Surrogate-model predictions

{"formula": "lanthanum niobate (110)/Cu2CdSiS4(010) interface", "xc": "ML-r2SCAN+rVV10", "work of separation [J/m²]": 0.6}
{"formula": "YPd3(110)/trigonal germanium dioxide (10-10) interface", "xc": "ML-r2SCAN+rVV10", "remark": "this method failed a lab check: work of separation", "work of separation [J/m²]": 3.3}
{"formula": "Fm-3m LaTe(100) on P63/mmc Ti3Al(10-10)", "xc": "ML-r2SCAN+rVV10", "work of separation [J/m²]": 2.2}
{"formula": "LaCu2(10-11)/nickel(II) sulfide (11-20) interface", "xc": "ML-r2SCAN+rVV10", "work of separation [J/m²]": 2.6}
{"formula": "gallium oxide (0001) (corundum structure)–osmium(0001) interface", "xc": "ML-r2SCAN+rVV10", "remark": "this method failed a lab check: a work of adhesion's change between two substrates", "work of separation [J/m²]": 1.4}
{"formula": "P-4m2 Ga2AsP(001) [zincblende (100)] on F-43m ZnS(110)", "xc": "ML-r2SCAN+rVV10", "work of separation [J/m²]": 0.7}
{"formula": "Ir3Si(110)/CuAu3(110) interface", "xc": "ML-r2SCAN+rVV10", "work of separation [J/m²]": 3.6}
{"formula": "Fm-3m PbS(100) on Pnma BiF3(100)", "xc": "ML-r2SCAN+rVV10", "work of separation [J/m²]": 0.5}
{"formula": "Bi2Te2Se(0001)/ceria(111) interface", "xc": "ML-r2SCAN+rVV10", "work of separation [J/m²]": 0.3}
{"formula": "scandium monoselenide (100)/chrome carbide (100) interface", "xc": "ML-r2SCAN+rVV10", "work of separation [J/m²]": 2.3}
{"formula": "SmRh(110)/rhodium silicide (110) interface", "xc": "ML-r2SCAN+rVV10", "work of separation [J/m²]": 3.2}
{"formula": "R-3m RbTbSe2(11-20) on P63/mmc GaS(0001)", "xc": "ML-r2SCAN+rVV10", "work of separation [J/m²]": 0.3}
{"formula": "Fd-3m LuIr2(111) on P42/mnm IrO2(100)", "xc": "ML-r2SCAN+rVV10", "work of separation [J/m²]": 5}
{"formula": "TaRu(101)/Hf5Si3(10-10) interface", "xc": "ML-r2SCAN+rVV10", "work of separation [J/m²]": 4.7}
{"formula": "Fm-3m Au(111) on F-43m TiNiSn(110)", "xc": "ML-r2SCAN+rVV10", "remark": "this method failed a lab check: work of separation", "work of separation [J/m²]": 2.9}
{"formula": "PtSb(10-10)/SrPd2(100) interface", "xc": "ML-r2SCAN+rVV10", "work of separation [J/m²]": 2}
{"formula": "P6/mmm YCo5(0001) on P-3m1 TiTe2(0001)", "xc": "ML-r2SCAN+rVV10", "work of separation [J/m²]": 1.7}
{"formula": "Ba2Nb5O9(001)/zinc fluoride (100) interface", "xc": "ML-r2SCAN+rVV10", "remark": "this method failed a lab check: work of separation", "work of separation [J/m²]": 1.2}
{"formula": "Pnma ZrGe(110) on Cmcm CrB(111)", "xc": "ML-r2SCAN+rVV10", "work of separation [J/m²]": 2.7}
{"formula": "P42/mnm IrO2(101) on P4/mmm TiAl(110)", "xc": "ML-r2SCAN+rVV10", "work of separation [J/m²]": 5.2}
{"formula": "lanthanum monoselenide (100)/rhenium(10-11) interface", "xc": "ML-r2SCAN+rVV10", "work of separation [J/m²]": 2.2}
{"formula": "lanthanum oxyfluoride (100)/magnesium orthogermanate (110) interface", "xc": "ML-r2SCAN+rVV10", "work of separation [J/m²]": 1.6}
{"formula": "Pd16S7(110)/titanium monoboride (001) interface", "xc": "ML-r2SCAN+rVV10", "work of separation [J/m²]": 3.9}
{"formula": "lithium fluoride (110) (rock salt type)–beryllium(0001) interface", "xc": "ML-r2SCAN+rVV10", "remark": "this method failed a lab check: a work of adhesion's change between two substrates", "work of separation [J/m²]": 0.5}
{"formula": "AgCu2PS4(010)/magnesium chloride (0001) interface", "xc": "ML-r2SCAN+rVV10", "work of separation [J/m²]": 0.2}
{"formula": "tungsten carbide (10-10)/ScPdSb(100) interface", "xc": "ML-r2SCAN+rVV10", "remark": "this method failed a lab check: work of separation", "work of separation [J/m²]": 2.5}
{"formula": "V3Sb(100)/Zr3O(10-11) interface", "xc": "ML-r2SCAN+rVV10", "work of separation [J/m²]": 3.5}
{"formula": "titanium carbide (100)/holmium monotelluride (100) interface", "xc": "ML-r2SCAN+rVV10", "work of separation [J/m²]": 1.4}
{"formula": "hexagonal cobalt(0001)/SrGeTeO6(0001) interface", "xc": "ML-r2SCAN+rVV10", "remark": "this method failed a lab check: work of separation", "work of separation [J/m²]": 0.5}
{"formula": "sodium lutetium sulfide (10-14)/palladium disulfide (001) interface", "xc": "ML-r2SCAN+rVV10", "work of separation [J/m²]": 0.6}
{"formula": "Mg3P2O8(011)/hafnium oxide (011) (Pbca) interface", "xc": "ML-r2SCAN+rVV10", "work of separation [J/m²]": 1.6}
{"formula": "molybdenum phosphide (0001)/gallium(II) sulfide (0001) interface", "xc": "ML-r2SCAN+rVV10", "remark": "this method failed a lab check: work of separation", "work of separation [J/m²]": 1.3}